Learned estimates of DFT results for real and hypothetical materials (not simulated directly)

- (Pr,Bi)O$_x$-inserted amorphous SiO$_2$/HfO$_2$ (inserted cations: 75% Pr, 25% Bi): ML-r2SCAN meta-GGA (remark: a learned potential made the glass; this method failed a lab check; the HfO2 is largely crystalline) gate threshold voltage shift -0.681 V
- trinickel boride on top of zinc oxide (000$\bar{1}$): ML-r2SCAN with HSE06 band edges (remark: this method failed a lab check) barrier height Φ$_{Bn}$ -0.16 eV
- magnesium selenide/Cd$_{0.3125}$Mg$_{0.6875}$S$_{0.875}$Te$_{0.125}$ heterostructure, (001) orientation, at the in-plane lattice constant of ZnTe: ML-HSE06+SOC (remark: this method failed a lab check) valence band discontinuity ΔE$_v$ (positive if higher in the first layer) -0.43 eV
- AgO2 (P-3m1): ML-r2SCAN+rVV10 compression modulus 73 GPa
- amorphous Ge$_{36}$Bi$_{24}$Se$_{40}$: ML-r2SCAN with HSE06's shift (remark: a learned potential made the glass; this method failed a lab check) predicted Tauc band gap 0.67 eV
- Mg2P3Ir (R-3m): ML-r2SCAN meta-GGA shear elastic modulus 50 GPa
- Ga$_4$Ni$_{24}$SbAs$_3$(0 0 1) (C2/m): ML-r2SCAN meta-GGA electron work function 4.74 eV
- SrAg$_2$As$_2$ (I4/mmm): ML-r2SCAN+rVV10 compression modulus 70 GPa
- Na3ScTeO4 (Pm): ML-r2SCAN meta-GGA electronic dielectric constant 3.88
- K$_2$CuBr$_2$I$_2$ (P1): ML-r2SCAN+rVV10 hole effective mass 1.89 m₀
- Sc21Si9W4C3 (C2/m): ML-r2SCAN meta-GGA predicted electronic band gap 0.00 eV
- hafnium oxide (110) [Fm$\bar{3}$m] covered by lanthanum disilicate (011) [P2$_1$/c]: ML-r2SCAN+rVV10 with HSE06 band edges valence band discontinuity ΔE$_v$ (positive if higher in the film) -0.60 eV
- palladium (001)/C49-type hafnium disilicide (101) interface: ML-r2SCAN+rVV10 (remark: this method failed a lab check) work of separation (WoS) 4.50 J/m²
- Cu2HgGeSeS3 (Cm), Tb on Cu's site, in the growth that favours it most: ML-r2SCAN with HSE06 band edges (remark: further charges may be stable) formation energy with the Fermi level at midgap 1.97 eV
- YSc$_2$Ti$_4$Ga$_6$Ir$_2$Rh (P$\bar{4}$2m): ML-r2SCAN meta-GGA compression modulus 132 GPa
- silica (10$\bar{1}$0) [P3$_2$21] on a V$_3$Ge (100) [Pm$\bar{3}$n] substrate: ML-r2SCAN+rVV10 (remark: this method failed a lab check) work of interfacial separation 3.57 J/m²
- Ba$_4$Bi$_2$O (I4mm), N substitutional on O: ML-DD-RSH-CAM (remark: further charges may be stable) (1+/0) CTL above the VBM 0.01 eV
- YFe3RhAs12 (R-3): ML-r2SCAN meta-GGA shear elastic modulus 94 GPa
- LuVO$_4$ (I4$_1$/amd), N substitutional on O: ML-r2SCAN with HSE06 band edges (remark: further charges may be stable) (0/1−) CTL above the VBM 2.27 eV
- BaAl4Te7 (Pmn21), (111) surface, from the bulk band edges: ML-HSE06 hybrid DFT VBM depth below vacuum 5.65 eV
- amorphous Hf77Si13C10 oxynitride with 50% N: ML-r2SCAN+rVV10 (remark: a learned potential made the glass) density (d) 8.80 g/cm³
- CoGa on top of zinc oxide (10$\bar{1}$0): ML-r2SCAN meta-GGA areal energy density of the interface 1.06 J/m²
- CsCo(TeCN)$_3$ (P2$_1$/c), neutral vacant N site, N-rich: ML-r2SCAN meta-GGA formation energy 2.90 eV
- BiSbS$_3$ (R3m), Hg substitutional on S, in the growth that favours it most: ML-r2SCAN+rVV10 with HSE06 band edges (remark: further charges may be stable) formation energy with the Fermi level at midgap 0.68 eV